Predictions of a model fitted to DFT for possibly hypothetical materials (not calculations)

ML-r2SCAN with HSE06 band edges run on FePS (space group P21/c), C_S defect (remark: further charges may be stable) finished: trap level E_t − E_v (0/-1) = 0.8 eV